Predictions of a model fitted to DFT for known or invented materials:

| Compound | Symmetry | System | Functional | Remark | Transition level above valence band (+1/0) [eV] |
|---|---|---|---|---|---|
| Ba3SrZn2W2O12 | R3m | native O interstitial (O_i) | ML-DD-RSH-CAM | further charges may be stable | 1.96 |
| yttrium gallium phosphide YGaP3 | P21/c | O on the P site (O_P) | ML-HSE06 | further charges may be stable | 0.64 |
| zinc mercury phosphide ZnHgP4 | R3 | P monovacancy (V_P) | ML-HSE06 | further charges may be stable | 0.67 |
| Mg2PN3 | Cmc21 | N monovacancy (V_N) | ML-r²SCAN with HSE06 band edges | further charges may be stable | 3.32 |
| gallium aluminum telluride GaAl5Te9 | Cm | Te monovacancy (V_Te) | ML-HSE06 | further charges may be stable | 0.36 |
| Ag2In2Se3S | C2 | Sr on Ag's site | ML-r²SCAN+rVV10 with HSE06 band edges | further charges may be stable | 1.12 |
| Bi(HSeO3)(SeO3) | Cc | F on the O site (F_O) | ML-DD-RSH-CAM | further charges may be stable | 3.39 |
| barium yttrium oxide Ba2Y2O5 | C2/m | La on the Ba site (La_Ba) | ML-DD-RSH-CAM | further charges may be stable | 5.55 |
| rubidium copper sulfide RbCu3S5 | P63 | Al on the S site (Al_S) | ML-HSE06 | further charges may be stable | 0.66 |
| titanium tin oxide TiSn3O8 | Immm | Al on the Ti site (Al_Ti) | ML-HSE06 | further charges may be stable | 0.30 |
| magnesium hafnium oxide Mg2Hf2O7 | P-1 | native Mg interstitial (Mg_i) | ML-r²SCAN with HSE06 band edges | further charges may be stable | 3.82 |
| cesium potassium palladium hydride CsKPdH2 | I4mm | native Cs interstitial (Cs_i) | ML-r²SCAN with HSE06 band edges | further charges may be stable | 1.99 |